Estimates, from a fitted model

For each compound: ML-estimated band gap [electron volts]; ML-estimated mean atomic volume [Å³/atom]; ML-estimated point of fusion [K]; ML-estimated room-temperature thermal conductivity [W/(m K)]; ML-estimated modulus of compression [gigapascals]
KIn0.93Fe0.07O2 (R-3m) 3.0, 14.39, 1717, 3.92, 102
Sm0.85Pr0.15B66 0.8, 7.78, 2360, 53, 198
Sr2B6O11 7.0, 10.94, 1385, 4.34, 72
InAgSe4Ge 1.7, 26.0, 989, 0.80, 33.8
Tl2RuO3 1.0, 17.29, 1044, 1.99, 40.8
CaEuO2 (R-3m) 1.9, 15.49, 2306, 3.76, 103
MgHg3(SeCl2)2 2.4, 26.5, 741, 0.475, 26.2
Rb2InLiS4 2.8, 27.9, 1036, 1.00, 22.3
TlBP2S6 2.9, 22.6, 749, 1.03, 18.5
CsPb0.92V0.08CO3F 3.4, 18.11, 925, 0.75, 30.2
CsBiZnSe3 1.4, 31.4, 1019, 0.439, 20.5
Pr0.1Y1.9PtPbO5 2.3, 13.97, 1922, 1.78, 140
K3Eu3Tl2Sn4Se15 1.3, 29.9, 983, 0.63, 25.3
CsCd4Ga5Se12 2.3, 27.0, 1199, 1.03, 31.7
Nb2Tl4Te11 0.57, 32.7, 837, 0.73, 22.4
K2Ca3Mn2P6O21 5.3, 13.24, 1328, 1.92, 63